Estimated by a model fitted to DFT

m-hafnium dioxide, (Nb_{Hf}–W_{Hf}) defect complex
functional: ML-estimated hybrid DFT (HSE06)
complex binding energy for Nb_{Hf}^{+1} + W_{Hf}^{0} ⇌ (Nb_{Hf}–W_{Hf})^{+1} (positive if bound): 0.05 eV